Q: What does ML-r²SCAN give for P6ScZr5 [C2/m, no. 12]?
A: The interband contribution to ε2 at 1 eV is 9.9.

Q: What does ML-r²SCAN give for Sc5GaB2 [I4/mcm]?
A: The interband contribution to ε2 at 1 eV is 33.9.

Q: What does ML-r²SCAN give for Ba2C2Ni [C2/c, no. 15]?
A: The interband contribution to ε2 at 1 eV is 8.9.

Task: estimate the ML-r²SCAN result for Hf15Al4Ga16Ag5Ru12 [P4/mmm].
Answer: interband contribution to ε2 at 1 eV 28.8

Task: estimate the ML-r²SCAN result for Co2MgSe4 [C2/m, no. 12].
Answer: interband contribution to ε2 at 1 eV 12.6

Q: What does ML-r²SCAN give for Ni4RhMg [P4/mmm]?
A: The interband contribution to ε2 at 1 eV is 46.3.

Q: What does ML-r²SCAN give for Cr5Ir5MgNi2Pd2Zn [Immm, no. 71]?
A: The interband contribution to ε2 at 1 eV is 57.

Q: What does ML-r²SCAN give for MnTa2W [Pmma, no. 51]?
A: The interband contribution to ε2 at 1 eV is 29.1.

Q: What does ML-r²SCAN give for Pt2YZn2 [P4/nmm, no. 129]?
A: The interband contribution to ε2 at 1 eV is 37.6.

Task: estimate the ML-r²SCAN result for FeNi3YZr5 [P-3m1, no. 164].
Answer: interband contribution to ε2 at 1 eV 40.6

Task: estimate the ML-r²SCAN result for Sr2Pd4FeSb3 [I-43m].
Answer: interband contribution to ε2 at 1 eV 26.6

Task: estimate the ML-r²SCAN result for Hf2ScY3Zn14 [P4/mmm, no. 123].
Answer: interband contribution to ε2 at 1 eV 30.9